Machine-learning estimates for real and hypothetical materials

We ran ML-r2SCAN on CaPtSn2Si (space group I4mm, No. 107) and found that its R(633 nm) is 52 %.
We ran ML-r2SCAN on V2PdGa3 (space group P63/mmc, No. 194) and found that its R(633 nm) is 52 %.
When MgCe5As3 (space group P63/mcm) is calculated with ML-r2SCAN, the R(633 nm) is 42 %.
When SrIr2 (space group Fd-3m, No. 227) is calculated with ML-r2SCAN, the R(633 nm) is 73 %.
We ran ML-r2SCAN on ordered Pd4Al0.5Ga2.5 (space group I-4, No. 82) and found that its R(633 nm) is 61 %.
We ran ML-r2SCAN on Mg3Cu12Bi (space group P4/mmm) and found that its R(633 nm) is 74 %.
We ran ML-r2SCAN on La6Y3Zn2Ru6Au2 (space group P4/mbm, No. 127) and found that its R(633 nm) is 58 %.
When ZrSnSe (space group P-1, No. 2) is calculated with ML-r2SCAN+rVV10, the R(633 nm) is 48 %.
When Dy2Pd5Ge4 (space group Fmmm, No. 69) is calculated with ML-r2SCAN, the R(633 nm) is 52 %.
When Ti2MnAgLa2Mo2 (space group C2, No. 5) is calculated with ML-r2SCAN, the R(633 nm) is 58 %.
We ran ML-r2SCAN on Ta2WMo (space group Fm-3m) and found that its R(633 nm) is 53 %.
When Sr2CaTi2 (space group P4/mbm, No. 127) is calculated with ML-r2SCAN, the R(633 nm) is 57 %.